Estimates for ideal, clean interfaces

P63/mmc MoSe2(0001) on P4/nmm AgLaOS(001) / estimated r2SCAN+rVV10 / work of interfacial separation 0.69 J/m^2